Estimates from a network trained on simulations for materials that may not exist (not first-principles results)

When amorphous Ge45Ga6Si31Te18 is calculated with ML-r²SCAN+D3 (remark: a learned potential made the glass), the per-atom formation energy is -0.1 eV/atom.
We ran ML-DFT-r2SCAN on Y19.2Si15.8Mg7.7O35.5N21.8 glass (remark: a learned potential made the glass) and found that its per-atom formation energy is -2.6 eV/atom.
We ran ML-DFT-r2SCAN on Si-Ta-Mg-Al-O glass (cation ratio Si:Ta:Mg:Al = 41:34:21:4) (remark: a learned potential made the glass) and found that its per-atom formation energy is -2.9 eV/atom.
When Si20.8Y12.4Sr6.8O45.5N14.4 glass is calculated with ML-DFT-r2SCAN (remark: a learned potential made the glass), the per-atom formation energy is -2.8 eV/atom.